ordered Ca2S2.5Se0.5 in C2/m was studied in ML-r2SCAN+rVV10, where its Debye temperature of the mean phonon frequency equals 372 K. KLiUSe3 in Cmcm was studied in ML-r2SCAN+rVV10, where its Debye temperature of the mean phonon frequency equals 290 K. La3SbSe2 in C2/m was studied in ML-r2SCAN, where its Debye temperature of the mean phonon frequency equals 214 K. Cu2Ir3O8 in C2/m was studied in ML-r2SCAN, where its Debye temperature of the mean phonon frequency equals 697 K. Ba3Co2O8 in R-3m was studied in ML-r2SCAN, where its Debye temperature of the mean phonon frequency equals 585 K. Cu6TaO8 in Fm-3m was studied in ML-r2SCAN, where its Debye temperature of the mean phonon frequency equals 644 K. Within ML-r2SCAN, Nb2S3 in P-1 is found to have a Debye temperature of the mean phonon frequency of 471 K. Nd2CuP2F2 in I4/mmm was studied in ML-r2SCAN, where its Debye temperature of the mean phonon frequency equals 390 K. lanthanum pentaborate (LaB5O9) in P21/c was studied in ML-r2SCAN, where its Debye temperature of the mean phonon frequency equals 1247 K. Within ML-r2SCAN+U, Rh4Al2O9 in P-3c1 is found to have a Debye temperature of the mean phonon frequency of 824 K. barium fluorogermanate (BaGeF6) in R-3 was studied in ML-r2SCAN, where its Debye temperature of the mean phonon frequency equals 559 K. Zr3Ni3Bi4 in I-43d was studied in ML-r2SCAN, where its Debye temperature of the mean phonon frequency equals 258 K. Nb2FePdSb2 in I-42d was studied in ML-r2SCAN, where its Debye temperature of the mean phonon frequency equals 342 K. Ac3Bi2AtSeO10 in P4/mmm was studied in ML-r2SCAN+U, where its Debye temperature of the mean phonon frequency equals 496 K. Within ML-r2SCAN+rVV10, MnZn2BTe4 in I-42m is found to have a Debye temperature of the mean phonon frequency of 329 K. Sr4Ti3O10 in Pbca was studied in ML-r2SCAN, where its Debye temperature of the mean phonon frequency equals 600 K. Within ML-r2SCAN, Ba3Ag7Bi7As2O20 in P-3m1 is found to have a Debye temperature of the mean phonon frequency of 486 K. Mg6Bi6Te5Se10 in P21 was studied in ML-r2SCAN+rVV10, where its Debye temperature of the mean phonon frequency equals 249 K. LaZr3S8 in R-3m was studied in ML-r2SCAN+rVV10, where its Debye temperature of the mean phonon frequency equals 379 K. AgCuAl2Te4 in I-4 was studied in ML-r2SCAN+rVV10, where its Debye temperature of the mean phonon frequency equals 291 K. Within ML-r2SCAN+rVV10, YZr3S8 in R-3m is found to have a Debye temperature of the mean phonon frequency of 390 K. Within ML-r2SCAN, BaCuSc2F10 in I4/mmm is found to have a Debye temperature of the mean phonon frequency of 521 K. Ca3GeO in Pnma was studied in ML-r2SCAN, where its Debye temperature of the mean phonon frequency equals 386 K. Si3Sb16Te2S3 in Pna21 was studied in ML-r2SCAN, where its Debye temperature of the mean phonon frequency equals 270 K. MgFeSbPtO7 in R3 was studied in ML-r2SCAN+U, where its Debye temperature of the mean phonon frequency equals 764 K. Within ML-r2SCAN, MgPt(BO3)2 in R-3 is found to have a Debye temperature of the mean phonon frequency of 1094 K. YGa3Cr4O12 in Im-3 was studied in ML-r2SCAN+U, where its Debye temperature of the mean phonon frequency equals 762 K. BaPtSO6 in P312 was studied in ML-r2SCAN, where its Debye temperature of the mean phonon frequency equals 836 K. Within ML-r2SCAN+rVV10, Tl2CoInTe4 in I-42m is found to have a Debye temperature of the mean phonon frequency of 172 K. Within ML-r2SCAN, SrRuIrO6 in P312 is found to have a Debye temperature of the mean phonon frequency of 683 K. Within ML-r2SCAN, Cs2Fe3Sb6H2O20 in P1 is found to have a Debye temperature of the mean phonon frequency of 847 K. Na2MgTe2 in Ibam was studied in ML-r2SCAN+rVV10, where its Debye temperature of the mean phonon frequency equals 247 K.